Surrogate-model predictions for materials that may not exist (not first-principles results).

With ML-G0W0 with spin-orbit coupling, we obtain for orthorhombic La<sub>2</sub>Zr<sub>2</sub>O<sub>7</sub> (space group Cmc2<sub>1</sub>) an estimated band gap E<sub>g</sub> of 6.01 eV.
With ML-hybrid DFT (HSE06), we obtain for orthorhombic Ce<sub>2</sub>YS<sub>5</sub> (space group Pnma) an estimated band gap E<sub>g</sub> of 1.07 eV.
Calculations on TaBi3O7 (space group P21) with ML-hybrid DFT (HSE06) yield an estimated band gap E<sub>g</sub> of 3.69 eV.
Calculations on triclinic LiAlSnBi<sub>2</sub>Te<sub>6</sub> (space group P-1) with ML-GW (G0W0@r²SCAN) yield an estimated band gap E<sub>g</sub> of 1.18 eV.
Calculations on K2RbLi3Se3O12 (space group P1) with ML-hybrid DFT (HSE06) yield an estimated band gap E<sub>g</sub> of 6.00 eV.
Calculations on monoclinic TlLiTa<sub>2</sub>O<sub>6</sub> (space group P2<sub>1</sub>/c) with ML-hybrid DFT (HSE06) yield an estimated band gap E<sub>g</sub> of 3.54 eV.
Calculations on monoclinic CaZnP<sub>2</sub> (space group P2<sub>1</sub>/m) with ML-hybrid DFT (HSE06) yield an estimated band gap E<sub>g</sub> of 0.30 eV.
Calculations on hexagonal MgSN<sub>3</sub>H<sub>3</sub> (space group P6<sub>3</sub>/m) with ML-hybrid DFT (HSE06) yield an estimated band gap E<sub>g</sub> of 4.98 eV.
With ML-hybrid DFT (HSE06), we obtain for rhombohedral FrBi(SO<sub>4</sub>)<sub>2</sub> (space group R-3) an estimated band gap E<sub>g</sub> of 5.80 eV.
With ML-hybrid DFT (HSE06), we obtain for MgCrN2 (space group P63/mmc) an estimated band gap E<sub>g</sub> of 1.14 eV.
With ML-hybrid DFT (HSE06), we obtain for orthorhombic TlKAl<sub>2</sub>Ta<sub>2</sub>O<sub>6</sub>F<sub>6</sub> (space group Imm2) an estimated band gap E<sub>g</sub> of 5.64 eV.
Calculations on kesterite Cu<sub>2</sub>CdSnS<sub>4</sub> with ML-DD-r²SCANH with spin-orbit coupling yield an estimated band gap E<sub>g</sub> of 0.99 eV.
With ML-G0W0 with spin-orbit coupling, we obtain for EuNp3Ta5O18 (space group P43212) an estimated band gap E<sub>g</sub> of 0.75 eV.
With ML-DD-RSH-CAM with spin-orbit coupling, we obtain for cubic Tl<sub>3</sub>VS<sub>4</sub> (space group I-43m) an estimated band gap E<sub>g</sub> of 2.71 eV.
With ML-hybrid DFT (HSE06), we obtain for trigonal Ba<sub>2</sub>Mg(PO<sub>4</sub>)<sub>2</sub> (space group P-3m1) an estimated band gap E<sub>g</sub> of 6.94 eV.
Calculations on orthorhombic K<sub>2</sub>NaAlO<sub>3</sub> (space group Cmme) with ML-hybrid DFT (HSE06) yield an estimated band gap E<sub>g</sub> of 4.76 eV.